compound & space group & system & method & remark & result \\
\hline
N in W at 600 K & - & - & ML-r²SCAN & - & free energy of segregation to grain boundaries -2.84 eV \\
melt-quenched amorphous Se-Sn-Ta-Ge (19 at.% Sn, 17 at.% Ta and 16 at.% Ge, balance Se) & - & - & ML-r2SCAN+rVV10 & a learned potential made the glass & density 6.42 g/cm³ \\
Y6Au5In & Cmmm & Au and In on each other's sites, charge: 0 & ML-r²SCAN & - & energy to exchange two nearby atoms 0.00 eV \\
Si(110) contacted by NbSn$_2$ & - & - & ML-r²SCAN & - & interface energy 0.91 J/m² \\
Y2TbCo2 & C2/c, No. 15 & - & ML-PBEsol & - & formation energy -0.15 eV/atom \\
Ag2NiPO4 & P1, No. 1 & - & ML-HSE06 & - & electronic permittivity 4.31 \\
LaOBr(001)/monoclinic BiVO$_4$(010) stack & - & - & ML-r2SCAN+rVV10 & this method failed a lab check & work of separation 0.44 J/m² \\
MgZnSn & Fdd2 & - & ML-r²SCAN & - & formation energy -0.02 eV/atom \\
Ca2BiScO6 & P21/c & - & ML-r2SCAN+rVV10 & - & estimated band gap 2.83 eV \\
ZnS(001) contacted by Nb$_3$Au & - & - & ML-r²SCAN & - & interface energy 0.50 J/m² \\
melt-quenched amorphous gallium aluminum magnesium scandium oxide (Ga$_{0.56}$Al$_{0.22}$Mg$_{0.18}$Sc$_{0.04}$O$_{1.41}$) & - & - & ML-r²SCAN & a learned potential made the glass & estimated gap with tail states 3.39 eV \\
a-La$_{0.8}$B$_{0.2}$O$_{1.5}$ on a Si substrate & - & - & ML-r2SCAN with hybrid band edges & a learned potential made the glass; this method failed a lab check & electron barrier 2.10 eV \\
a-Fe-Ga-P (29 at.% Ga and 10 at.% P, balance Fe) & - & - & ML-r²SCAN & a learned potential made the glass; the modulus is about 15% above a fully relaxed glass's & Young's modulus 121 GPa \\
interface of Si$_{0.3125}$Ge$_{0.65625}$Sn$_{0.03125}$ with CdS, strained to Ge (110) & - & - & ML-HSE06 with spin–orbit coupling & this method failed a lab check & hole barrier from the first layer into the second 1.72 eV \\
tungsten disulphide & P6$_3$/mmc & bromine substituting for sulfur (Br$_{\mathrm{S}}$) & ML-DD-RSH-CAM & further charges may be stable & transition level above valence band (+1/0) 1.19 eV \\
(0001) Co$_2$Ni$_7$HgSn$_8$Bi$_2$ surface & R-3m & - & ML-r²SCAN & - & work function 4.24 eV \\